Surrogate-model predictions

crystal  symmetry  case  theory  remark  result
α-Al2O3  -  single Sn atom replacing Al and a vacancy left by a missing Al atom side by side  surrogate HSE06  shallow levels aren't counted  location of ε(-1/-2) above the valence band edge 1.6 eV
bixbyite In2O3  -  Ta_i [+2]  ML-estimated r2SCAN  -  activation energy for migration 1.74 eV
zinc-blende InP  -  As on In's site next to interstitial In  surrogate HSE06  -  binding energy (positive if they attract) (As_In(0) + In_i(+1) → As_In–In_i(+1)) 1.19 eV
rock-salt MgO  -  nearest-neighbor pair of a Cl atom at an interstitial site and a C_O substitution  estimated HSE06  -  binding energy (positive if they attract) (between neutral defects) 2.17 eV
wurtzite GaN  -  interstitial Mn beside a Cl atom occupying a N site  ML-predicted HSE06  -  binding energy (positive if they attract) (Cl_N(+2) + Mn_i(+1) → Cl_N–Mn_i(+3)) -1.18 eV
HfSiO4  I41/amd  Ge on Hf's site next to interstitial F  ML-predicted HSE06  -  binding energy (positive if they attract) (Ge_Hf(0) + F_i(-1) → Ge_Hf–F_i(-1)) 0.29 eV
monoclinic ZrO2  -  complex of germanium on the zirconium site and interstitial sodium  ML-predicted HSE06  -  neutral-state association energy 1.82 eV
HfO2  Pca21  N_O with a neighbouring V_O carrying total charge +1, polar orthorhombic  ML-estimated r2SCAN  -  migration energy 1.23 eV
diamond-cubic Ge  Fd-3m  substitutional tellurium on the germanium sublattice next to an oxygen interstitial  ML-predicted HSE06  -  binding energy (Fermi level at mid-gap) 0.11 eV
SiC  -  -2 state of vacancy-mediated O_Si (V_Si partner), 3C  ML-predicted r2SCAN  -  migration barrier 5.78 eV
Hf0.5Zr0.5O2 in hafnia's polar orthorhombic form, with Hf and Zr in alternate (001) planes  -  As_Hf-Sc_Zr pair  ML-HSE06  -  binding energy evaluated at the host's own trapped hole's level 0.12 eV
BN  F-43m  Lu on B's site next to a vacancy of N  ML-predicted HSE06  shallow levels aren't counted  +1/0 level relative to the VBM 3.61 eV
TiO2  P42/mnm  F_O with a neighbouring V_O carrying total charge +3, rutile  estimated r2SCAN  -  migration barrier 1.04 eV
molybdenite (MoS2)  P63/mmc  Nb_Mo-Y_Mo pair  ML-estimated HSE06  -  binding energy (positive if they attract) (Fermi level at the valence band's top) -0.08 eV
wurtzite AlN  -  complex of tin substituting for aluminum and tungsten on the aluminum site  ML-predicted HSE06  shallow levels aren't counted  E(+4/+3) − E_VBM 0.96 eV
Si-I  -  complex of B at a Si site and F on the Si site  ML-estimated HSE06  shallow levels aren't counted  +1/0 transition level relative to the CBM (downward) 0.39 eV
alpha-quartz SiO2  P3221  nearest-neighbour configuration of Cu substituting for Si and N at a site normally held by O  surrogate HSE06  -  binding energy at E_F = mid-gap 1.73 eV
hexagonal La2O3  -  S_O substitutional defect next to a single Zr atom replacing La  ML-estimated HSE06  -  binding energy of the +3 complex 0.54 eV
monoclinic Ga2O3  -  interstitial cobalt paired with interstitial fluorine  ML-predicted HSE06  shallow levels aren't counted  distance of the +2/+1 level below the conduction band 3.57 eV
LaAlO3  R-3c  interstitial Lu atom with charge +3, rhombohedral  ML-r2SCAN  -  kinetic barrier to long-range diffusion 1.99 eV